A fitted model's guesses for known or invented materials (not simulated directly):

compound  symmetry  system  method  remark  result
CuScGeSe3  Cmcm  germanium vacancy (V_Ge), under the most favorable growth conditions for the defect  ML-r2SCAN+rVV10 with HSE06 band edges  further charges may be stable  formation energy with Fermi level in mid gap -0.26 eV
nickel(II) sulfide (02-21) on top of cubic zirconia(110), lattice match 2  -  -  ML-r2SCAN+rVV10 with HSE06 band edges  this method failed a lab check  electron barrier 2.26 eV